# ML estimates for possibly hypothetical materials (not calculations)

barium lithium manganese antimonide (BaLi2MnSb2) [#164] was studied in ML-HSE06, where its predicted bandgap energy equals 1.06 eV.
Within ML-HSE06, MgPtCO6 [P-31c] is found to have a predicted bandgap energy of 2.51 eV.
Within ML-HSE06, lanthanum lithium oxide (LaLiO2) [#42] is found to have a predicted bandgap energy of 4.76 eV.
strontium calcium copper oxide (SrCaCu2O4) [#38] was studied in ML-HSE06, where its predicted bandgap energy equals 3.03 eV.
Na2Li5Nb3BiTe2O18 [#2] was studied in ML-HSE06, where its predicted bandgap energy equals 0.22 eV.
Ge3Bi3BaTe8 [#187] was studied in ML-HSE06, where its predicted bandgap energy equals 0.00 eV.
Li6TeP2O10 [#60] was studied in ML-HSE06, where its predicted bandgap energy equals 5.46 eV.
TiN [P63/mmc] was studied in ML-HSE06, where its predicted bandgap energy equals 0.00 eV.